Ba<sub>3</sub>Nb<sub>2</sub>O<sub>2</sub>(PO<sub>4</sub>)<sub>4</sub> in P-1, substitutional nitrogen impurity at the oxygen site, in the growth that favours it most by ML-r2SCAN with HSE06 band edges (remark: further charges may be stable) => defect formation energy at mid-gap 2.20 eV
ordered Mg<sub>0.25</sub>Hg<sub>0.75</sub>Se in P-43m, interstitial aluminum by an ML model of the study of a defect (r2SCAN+rVV10, against HSE06's band edges) (remark: further charges may be stable) => defect formation energy (DFE) with E<sub>F</sub> at the center of the band gap, under defect-favoring growth conditions 0.20 eV
Bi2ZrS5 in Cmcm, S on Bi's site, in the growth that favours it most by ML-r2SCAN with HSE06 band edges (remark: further charges may be stable) => defect formation energy at mid-gap 1.00 eV
GaCrSe<sub>3</sub> in Cmc2<sub>1</sub>, chromium vacancy, in the growth that favours it most by ML-r2SCAN+rVV10 with HSE06 band edges (remark: further charges may be stable) => defect formation energy at mid-gap 1.77 eV
Al<sub>2</sub>SiTe in I-42d, substitutional cobalt impurity at the aluminum site by an ML model of the study of a defect (r2SCAN, against HSE06's band edges) (remark: further charges may be stable) => defect formation energy (DFE) with E<sub>F</sub> at the center of the band gap, under defect-favoring growth conditions 3.26 eV
germanium disulfide (GeS<sub>2</sub>) in I-42d, substitutional fluorine impurity at the sulfur site, in the growth that favours it most by ML-r2SCAN with HSE06 band edges (remark: further charges may be stable) => defect formation energy at mid-gap 1.18 eV
ordered Mg<sub>0.5</sub>Zn<sub>0.5</sub>O in P3m1, substitutional chlorine impurity at the oxygen site by an ML model of the study of a defect (r2SCAN, against HSE06's band edges) (remark: further charges may be stable) => defect formation energy (DFE) with E<sub>F</sub> at the center of the band gap, under defect-favoring growth conditions -0.03 eV
CaC2O4 in Pmna, interstitial Li, in the growth that favours it most by ML-r2SCAN with HSE06 band edges (remark: further charges may be stable) => defect formation energy at mid-gap 0.51 eV
Mg<sub>6</sub>GeO<sub>8</sub> in Fm-3m, magnesium vacancy, in the growth that favours it most by ML-r2SCAN with HSE06 band edges (remark: further charges may be stable) => defect formation energy at mid-gap 1.61 eV
tellurium trioxide (TeO<sub>3</sub>) in C2/m, oxygen vacancy, in the growth that favours it most by ML-r2SCAN with HSE06 band edges (remark: further charges may be stable) => defect formation energy at mid-gap 1.25 eV
As<sub>2</sub>Se<sub>2</sub>S in C2/m, substitutional samarium impurity at the arsenic site, in the growth that favours it most by ML-r2SCAN+rVV10 with HSE06 band edges (remark: further charges may be stable) => defect formation energy at mid-gap 0.61 eV
Tl<sub>3</sub>BSe<sub>3</sub> in P2<sub>1</sub>/m, substitutional silicon impurity at the boron site, in the growth that favours it most by ML-r2SCAN+rVV10 with HSE06 band edges (remark: further charges may be stable) => defect formation energy at mid-gap 1.29 eV
BiAl2S4 in P4/nnc, Se substitutional on S (SeS), in the growth that favours it most by ML-r2SCAN with HSE06 band edges (remark: further charges may be stable) => defect formation energy at mid-gap 0.11 eV
Ag<sub>2</sub>AsO<sub>3</sub>F in C2/c, substitutional cadmium impurity at the silver site, in the growth that favours it most by ML-r2SCAN with HSE06 band edges (remark: further charges may be stable) => defect formation energy at mid-gap 0.46 eV
Y<sub>2</sub>Ti<sub>4</sub>O<sub>11</sub> in C2/c, titanium-on-yttrium antisite, in the growth that favours it most by ML-r2SCAN with HSE06 band edges (remark: further charges may be stable) => defect formation energy at mid-gap -0.20 eV
barium orthotitanate (Ba<sub>2</sub>TiO<sub>4</sub>) in P2<sub>1</sub>/c, substitutional iron impurity at the barium site, in the growth that favours it most by ML-r2SCAN with HSE06 band edges (remark: further charges may be stable) => defect formation energy at mid-gap 1.82 eV